Estimated by a model fitted to DFT

theta-alumina in C2/m, No. 12, complex of the H interstitial and the Ni interstitial (Hᵢ–Niᵢ) by ML-predicted hybrid DFT (HSE06) => complex binding energy (Fermi energy at mid-gap, > 0 is attractive) 0.1 eV